{"formula": "orthorhombic BaNiVS3", "sg": "Cmcm", "xc": "ML-r²SCAN", "magnetisation [T]": 0.14}
{"formula": "orthorhombic Mg2AsN3", "sg": "Cmc21", "case": "at 300 K", "xc": "ML-r²SCAN", "four phonon percent of heat carrying phonons scattering": 2.8}